Surrogate-model predictions

crystal	functional	remark	work of interfacial separation [J/m^2]
Pna21 ZnCl2(110) on I41/amd ZrSiO4(100)	ML-predicted r2SCAN+rVV10	-	0.66
CuAl₂ (101)/RbAlF₄ (100) junction	ML-predicted r2SCAN+rVV10	this method failed a lab check: work of separation	0.49